Estimates from a network trained on simulations (not calculations):

ML-DFT-r2SCAN predicts that Hf2WGa2 (P4/mbm) has a shear modulus of 101 GPa.

ML-DFT-r2SCAN predicts that Sc3MnGa3Si2 (P-62m) has a bulk modulus of 97 GPa.

ML-DFT-r2SCAN predicts that orthorhombic La3O4Cl (Cmcm, orthorhombic) has an electron effective mass of 0.71 m_e.

ML-DFT-r2SCAN gives a monoclinic MgCdZnO3(100) slab (P21, monoclinic) a surface energy of 1.08 J/m2.

ML-r2SCAN+D3 gives melt-quenched amorphous Ge24Sb28Se30Ga18 (remark: a learned potential made the glass) a formation energy of -0.17 eV/atom.

ML-DFT-r2SCAN gives a monoclinic Be3Hg3Se4S2(11-2) slab (Cm, monoclinic) (from the bulk band edges) an ionization potential of 5.79 eV.

ML-r2SCAN+rVV10 gives melt-quenched amorphous 62ZnO–27SiO2–11HfO2 (mol%) (remark: a learned potential made the glass) a formation energy of -2.34 eV/atom.

ML-DFT-r2SCAN predicts that ZnInGaSe4 (I-4) has an electronic permittivity of 6.75.